Machine-learning estimates for possibly hypothetical materials (not first-principles results)

Calculations on amorphous Si0.69Ti0.24Hf0.07O2 with ML-r2SCAN+rVV10 (remark: a learned potential made the glass) yield a mass density of 2.89 g/cc.
With ML-r2SCAN+rVV10, we obtain for amorphous Sn63In14Zr14Al9 oxide (remark: a learned potential made the glass) a mass density of 6.23 g/cc.
Calculations on amorphous Ge0.25Te0.54Se0.21 with ML-r2SCAN+rVV10 (remark: a learned potential made the glass) yield a mass density of 5.08 g/cc.
With ML-r2SCAN+rVV10, we obtain for amorphous Al0.42Pb0.3Hf0.15Ta0.13O1.555 (remark: a learned potential made the glass) a mass density of 6.77 g/cc.
Calculations on amorphous Ge0.15As0.18Sb0.67 with ML-r2SCAN+rVV10 (remark: a learned potential made the glass) yield a mass density of 5.87 g/cc.
With ML-r2SCAN+rVV10, we obtain for amorphous La0.44Si0.26W0.26Ga0.04O2.02 (remark: a learned potential made the glass) a mass density of 5.53 g/cc.
With ML-r2SCAN+rVV10, we obtain for amorphous Pb0.37La0.33Ta0.3O1.615 (remark: a learned potential made the glass) a mass density of 7.62 g/cc.
Calculations on amorphous Hf0.38Pb0.33Al0.29O1.525 with ML-r2SCAN+rVV10 (remark: a learned potential made the glass) yield a mass density of 7.62 g/cc.
With ML-r2SCAN+rVV10, we obtain for amorphous Mo53Ga47 oxide (remark: a learned potential made the glass) a mass density of 4.74 g/cc.
Calculations on amorphous Co0.66Si0.06B0.28 with ML-r²SCAN (remark: a learned potential made the glass) yield a mass density of 7.83 g/cc.
Calculations on amorphous Si0.26As0.38Te0.36 with ML-r2SCAN+rVV10 (remark: a learned potential made the glass) yield a mass density of 4.48 g/cc.
With ML-r2SCAN+rVV10, we obtain for amorphous Al61Hf39 oxynitride with 18% N (remark: a learned potential made the glass) a mass density of 6.20 g/cc.
Calculations on amorphous Zr0.38N0.62 with ML-r²SCAN (remark: a learned potential made the glass) yield a mass density of 5.52 g/cc.
With ML-r²SCAN, we obtain for amorphous Co0.67Fe0.26B0.07 (remark: a learned potential made the glass) a mass density of 8.37 g/cc.
Calculations on amorphous Ge0.09Si0.33Sb0.09Se0.49 with ML-r2SCAN+rVV10 (remark: a learned potential made the glass) yield a mass density of 3.79 g/cc.
With ML-r²SCAN, we obtain for amorphous Bi0.66Sn0.23B0.11 (remark: a learned potential made the glass) a mass density of 7.66 g/cc.
With ML-r²SCAN, we obtain for amorphous Ti0.79Ta0.04B0.17 (remark: a learned potential made the glass) a mass density of 5.11 g/cc.
With ML-r2SCAN+rVV10, we obtain for amorphous Si0.72P0.15Al0.13O2.01 (remark: a learned potential made the glass) a mass density of 2.28 g/cc.
With ML-r2SCAN+rVV10, we obtain for amorphous germanium-antimony-tellurium-sulfur (17 at.% Ge, 7 at.% Sb, 21 at.% Te and 55 at.% S) (remark: a learned potential made the glass) a mass density of 3.65 g/cc.
With ML-r2SCAN+rVV10, we obtain for amorphous Ta0.6Ga0.4O2.1 (remark: a learned potential made the glass) a mass density of 6.69 g/cc.
Calculations on amorphous Zr63Y37 oxide with ML-r2SCAN+rVV10 (remark: a learned potential made the glass) yield a mass density of 5.40 g/cc.
With ML-r2SCAN+rVV10, we obtain for amorphous N48Zr27Ti25 oxide (remark: a learned potential made the glass) a mass density of 4.13 g/cc.
With ML-r2SCAN+rVV10, we obtain for amorphous In0.06Ge0.22Te0.26S0.46 (remark: a learned potential made the glass) a mass density of 3.96 g/cc.
With ML-r²SCAN, we obtain for amorphous Fe0.87Ni0.07P0.06 (remark: a learned potential made the glass) a mass density of 7.55 g/cc.